V₉O₂₁(AsO₄) in #82; ML-r²SCAN; predicted E_gap: 1.69 eV
CuZn₂AlSe₄ in #8, (101̄) surface plane; ML-r²SCAN; Ead of Cl using r²SCAN: -0.58 eV
Fm-3m Pt(100) on P2/c GdTaO4(11-1); ML-r²SCAN+rVV10 with HSE06 band edges (remark: this method failed a lab check; 4f levels left out); ΦBn: 2.51 eV
NiSi(BO3)2 in R-3, neutral O vacancy, O-rich; ML-r²SCAN+U; formation enthalpy: 6.87 eV
In19Cu7Te14As8P4 in P-1; ML-r²SCAN+rVV10; electron effective mass m*: 0.083 m_e
Sr₃TiAl₄O₁₅ in #5, (100) surface plane; an ML model of the study of adsorption in HSE06+D4 (starting from r²SCAN's structures); ΔE_ads of C (HSE06-D4): 3.63 eV
CaP₂O₆ in #15, at 300 kelvin; ML-r²SCAN; lattice thermal conductivity κ_pure of isotopically pure material: 2.05 W/mK
Cd₃CoCr₈S₁₆ in #186, at 300 kelvin; ML-r²SCAN; lattice thermal conductivity κ_pure of isotopically pure material: 10.8 W/mK